At 300 K, Ga1.4Cu0.6Se2.1 has an ML-estimated fundamental gap of 1.76 eV.
GaAsS4 has an ML-estimated elastic constant C11 of 43.5 gigapascals.
Chapter 3 focuses on HoFe6Zn6, with an ML-estimated Debye temperature Θ_D of 368 K.
Short answer: ML-estimated melting temperature of BaBi is 1326 K.